Approximate values: calculated results with some random noise added.

The approximate r2SCAN+rVV10 with HSE06 band edges result for the VBO (AgInO2 − GeS) of rhombohedral AgInO2(01-12) grown on orthorhombic GeS(100) is -0.81 eV.
For trigonal CaMg2Bi2(0001) grown on monoclinic Nb2O5(100), the approximate r2SCAN+rVV10 with HSE06 band edges VBO (CaMg2Bi2 − Nb2O5) is about 4.93 eV.
Approximate r2SCAN+rVV10 with HSE06 band edges | monoclinic InGa3N4(010) [wurtzite (11-20)] grown on orthorhombic OsP2(001) | VBO (InGa3N4 − OsP2) | -1.50 eV
The VBO (AlNbO4 − InSe) that approximate r2SCAN+rVV10 with HSE06 band edges assigns to C2/m AlNbO4(001) on P-6m2 InSe(0001) is about -2.89 eV.
Here the VBO (Ba2CaWO6 − SrBi2O4) for tetragonal Ba2CaWO6(112) grown on monoclinic SrBi2O4(100) is given by approximate r2SCAN+rVV10 with HSE06 band edges as -0.91 eV.
Entry for tetragonal BiOBr(001) grown on tetragonal BaSrTi2O6(110) [perovskite (100)]: approximate r2SCAN+rVV10 with HSE06 band edges VBO (BiOBr − BaSrTi2O6) = about -1.6 eV.
At the approximate r2SCAN+rVV10 with HSE06 band edges level, the VBO (YCuS2 − Te) for orthorhombic YCuS2(001) grown on trigonal Te(10-10) is about -1.40 eV.
For the VBO (CuGaSe2 − GeTe) for tetragonal CuGaSe2(101) grown on cubic GeTe(110), the approximate r2SCAN+rVV10 with HSE06 band edges value is -1.13 eV.
For the VBO (TiO2 − AlInAs2) of I41/amd TiO2(101) on P-4m2 AlInAs2(100) [zincblende (110)], approximate r2SCAN+rVV10 with HSE06 band edges yields about -2.84 eV.
With the approximate r2SCAN+rVV10 with HSE06 band edges functional, the VBO (AlInP2 − Pb2ZrTiO6) for tetragonal AlInP2(001) [zincblende (100)] grown on tetragonal Pb2ZrTiO6(110) [perovskite (100)] works out to about 0.82 eV.
According to approximate r2SCAN+rVV10 with HSE06 band edges, the VBO (BaTiO3 − MoSe2) for orthorhombic perovskite BaTiO3(100) grown on hexagonal MoSe2(0001) equals about -0.3 eV.
The approximate r2SCAN+rVV10 with HSE06 band edges VBO (RuSi − RbDyS2) for cubic RuSi(110) grown on rhombohedral RbDyS2(10-11) (remark: 4f levels left out) is about 1.84 eV.
Approximate r2SCAN+rVV10 with HSE06 band edges VBO (AlAs − CdSe) for cubic AlAs(100) grown on cubic CdSe(110): 0.22 eV.
Note on hexagonal BeO(10-10) grown on rhombohedral RhF3(11-20): VBO (BeO − RhF3) with approximate r2SCAN+rVV10 with HSE06 band edges is -0.48 eV.
